Estimated by a model fitted to DFT

According to ML-HSE06, the Mg_Hf-H_i complex in HfZrO4 [Pc] (an ordered alloy) has a neutral-state association energy of 4.82 eV.
At the estimated HSE06 level, a nearest-neighbor pair of In on the Ga site and C replacing a Ga atom in monoclinic Ga2O3 shows a binding energy (positive if they attract) (C_Ga(+2) + In_Ga(0) → C_Ga–In_Ga(+2)) of 0.21 eV.
At the ML-HSE06 level, one Br atom in place of a host O atom and S occupying one O site side by side in bixbyite In2O3 shows a binding energy with the Fermi level at mid-gap of -0.23 eV.
According to estimated HSE06, the C_P-Zr_In complex in zinc-blende InP [F-43m] has a binding energy, neutral complex from neutral partners of 1.77 eV.
At the ML-estimated DFT-HSE06 level, carbon at an interstitial site neighboring vanadium at an interstitial site in baddeleyite-type HfO$_2$ shows a binding energy (positive if they attract) (C_i(-1) + vanadium_i(+1) → C_i–vanadium_i(0)) of 2.05 eV.
According to ML-estimated HSE06, the nearest-neighbour pair of substitutional Ge on the Si site and substitutional N on the Si site in Si2N2O [Cmc21] has a fixed-charge binding energy for Ge_Si(0) + N_Si(-3) → Ge_Si–N_Si(-3) of 0.43 eV.
According to ML-predicted HSE06, the Cu_i defect adjacent to Li at an interstitial site in silicon has a Fermi-level-dependent binding energy at the valence band's top of -0.23 eV.
According to surrogate HSE06, the Nb_W-Ti_W complex in bulk 2H-WSe2 has a binding energy, neutral complex from neutral partners of 0.06 eV.